Machine-learning estimates, not calculations

## Ibam Ba2ZnBi2(010) covered by Pnma Cd2GeAs4(001)
estimated r2SCAN+rVV10 results
interface separation energy: 0.66 J m⁻²

## I4/mcm SrS2(001) covered by Fm-3m Al(100)
estimated r2SCAN+rVV10 results
remark: this method failed a lab check: work of separation
interface separation energy: 1.63 J m⁻²

## Pm-3m TiTc(111) covered by Pnma ZrPtGe(001)
estimated r2SCAN+rVV10 results
interface separation energy: 4.3 J m⁻²

## Pnma CaH2(001) covered by R-3m PtTe(0001)
estimated r2SCAN+rVV10 results
remark: this method failed a lab check: work of separation
interface separation energy: 0.5 J m⁻²

## Pnma Co2Si(001) covered by Cmmm Ta5B6(010)
estimated r2SCAN+rVV10 results
interface separation energy: 4.95 J m⁻²

## Pm-3m Ti3InN(111) covered by Fm-3m Pd(111)
estimated r2SCAN+rVV10 results
interface separation energy: 4.9 J m⁻²

## Fd-3m ScNi2(100) on Imm2 SrSi6N8(100)
estimated r2SCAN+rVV10 results
remark: this method failed a lab check: work of separation
interface separation energy: 3.67 J m⁻²

## Ba(110)/Al-terminated aluminium diboride-type AlB2(0001) interface
estimated r2SCAN+rVV10 results
remark: this method has passed no lab check, and failed one on pairs that react
work of interfacial separation per unit area: 1.49 J m⁻²